Neural-network predictions

We ran ML-r2SCAN+rVV10 on the neutral selenium vacancy (V_Se) in Ba2TeSe3 (space group Immm) (Se-rich) and found that its formation energy is 0.8 eV.